Hg₃CdBa₂Se₃O₃ (space group P6̄m2), cadmium vacancy, under the most favorable growth conditions for the defect | ML-r2SCAN+rVV10 with HSE06 band edges (remark: further charges may be stable) | formation energy (EF = Eg/2): 2.23 eV
InAlP₂(110)–RhBi₂ interface | ML-r2SCAN with HSE06 band edges (remark: this method failed a lab check) | n-type barrier height: 1.19 eV
interface between Rh(001) and MgF₂(100) | ML-r2SCAN+rVV10 with HSE06 band edges | n-type barrier height: 3.22 eV
SnGaMn₆O₁₂ (space group R3̄) | ML-DFT (r2SCAN) | formation energy from the elements: -2.00 eV atom⁻¹